# Predictions of a model fitted to DFT

perovskite yttrium scandate (100)/tetragonal Ba₄Sb₂O(001) heterojunction by ML-r²SCAN+rVV10 with HSE06 band edges => conduction band offset ΔEc (positive if lower in Ba₄Sb₂O) 2.02 eV
hexagonal molybdenum disulfide (0001)/cubic germanium(110) heterojunction, coincidence cell 4 by ML-r²SCAN+rVV10 with HSE06 band edges => conduction band offset ΔEc (positive if lower in Ge) 0.00 eV
cubic germanium(100)/cubic barium stannate (100) heterojunction, coincidence cell 3 by ML-r²SCAN+rVV10 with HSE06 band edges => conduction band offset ΔEc (positive if lower in BaSnO₃) 1.04 eV
P-3m1 La2O3(01-11) on I4/mmm Rb2CaH4(001) by ML-r²SCAN+rVV10 with HSE06 band edges => conduction band offset ΔEc (positive if lower in Rb₂CaH₄) 0.48 eV
hexagonal molybdenum ditelluride (0001)/tetragonal copper gallium diselenide (101) heterojunction by ML-r²SCAN+rVV10 with HSE06 band edges => conduction band offset ΔEc (positive if lower in CuGaSe₂) 0.05 eV
cubic zinc sulfide (111)A/cubic ruthenium monosilicide (110) heterojunction, coincidence cell 2 by ML-r²SCAN+rVV10 with HSE06 band edges => conduction band offset ΔEc (positive if lower in RuSi) 1.02 eV
cubic copper tantalum sulfide (110)/rock-salt lithium fluoride (100) heterojunction by ML-r²SCAN+rVV10 with HSE06 band edges => conduction band offset ΔEc (positive if lower in LiF) -3.97 eV
trigonal silicon nitride (10-10)/chalcopyrite zinc tin antimonide (110) heterojunction by ML-r²SCAN+rVV10 with HSE06 band edges => conduction band offset ΔEc (positive if lower in ZnSnSb₂) 3.79 eV
monoclinic Y₂MoO₆(100)/cubic calcium selenide (100) heterojunction by ML-r²SCAN+rVV10 with HSE06 band edges => conduction band offset ΔEc (positive if lower in CaSe) -1.36 eV
orthorhombic strontium carbonate (101)/orthorhombic Cd₂GeAs₄(001) heterojunction by ML-r²SCAN+rVV10 with HSE06 band edges => conduction band offset ΔEc (positive if lower in Cd₂GeAs₄) 2.53 eV
tetragonal tin monoxide (001)/trigonal praseodymium(III) oxide (01-11) heterojunction by ML-r²SCAN+rVV10 with HSE06 band edges (remark: 4f levels left out) => conduction band offset ΔEc (positive if lower in Pr₂O₃) -2.90 eV
orthorhombic Ag₂GeS₃(100)/tetragonal magnesium fluoride (100) heterojunction by ML-r²SCAN+rVV10 with HSE06 band edges => conduction band offset ΔEc (positive if lower in MgF₂) -2.68 eV
cubic gallium phosphide (110)/tetragonal Ga₂AsP(112) [zincblende (110)] heterojunction by ML-r²SCAN+rVV10 with HSE06 band edges => conduction band offset ΔEc (positive if lower in Ga₂AsP) 0.14 eV
rhombohedral RbSmSe₂(11-20)/cubic barium metasilicate (100) heterojunction by ML-r²SCAN+rVV10 with HSE06 band edges (remark: 4f levels left out) => conduction band offset ΔEc (positive if lower in BaSiO₃) 0.43 eV
tetragonal lanthanum oxybromide (001)/cubic beryllium selenide (100) heterojunction by ML-r²SCAN+rVV10 with HSE06 band edges => conduction band offset ΔEc (positive if lower in BeSe) -0.68 eV
rhombohedral KPrS₂(10-14)/cubic zinc selenide (110) heterojunction by ML-r²SCAN+rVV10 with HSE06 band edges (remark: 4f levels left out) => conduction band offset ΔEc (positive if lower in ZnSe) 0.18 eV
Cmcm CaPtO3(001) on Fm-3m CaTe(100), fit 2 by ML-r²SCAN+rVV10 with HSE06 band edges => conduction band offset ΔEc (positive if lower in CaTe) -0.41 eV
R-3m B6P(10-11) on P4/nmm ThOTe(001) by ML-r²SCAN+rVV10 with HSE06 band edges => conduction band offset ΔEc (positive if lower in ThOTe) 1.54 eV
hexagonal CaIn₂P₂(0001)/chalcopyrite CaGeN₂(001) heterojunction by ML-r²SCAN+rVV10 with HSE06 band edges => conduction band offset ΔEc (positive if lower in CaGeN₂) -1.18 eV
R-3m RbLaO2(10-14) on Cmc21 Bi2GeO5(100) by ML-r²SCAN+rVV10 with HSE06 band edges => conduction band offset ΔEc (positive if lower in Bi₂GeO₅) 1.86 eV
tetragonal xenon difluoride (211)/ferroelectric orthorhombic hafnium oxide (100) heterojunction by ML-r²SCAN+rVV10 with HSE06 band edges => conduction band offset ΔEc (positive if lower in HfO₂) -2.61 eV
cubic cadmium telluride (110)/orthorhombic calcium sulfate (100) heterojunction by ML-r²SCAN+rVV10 with HSE06 band edges => conduction band offset ΔEc (positive if lower in CaSO₄) -3.47 eV
trigonal CaMg₂Bi₂(0001)/cubic carbon(111) heterojunction by ML-r²SCAN+rVV10 with HSE06 band edges => conduction band offset ΔEc (positive if lower in C) -3.30 eV
marcasite-type osmium diantimonide (010)/orthorhombic tantalum(V) nitride (110) heterojunction by ML-r²SCAN+rVV10 with HSE06 band edges => conduction band offset ΔEc (positive if lower in Ta₃N₅) -0.36 eV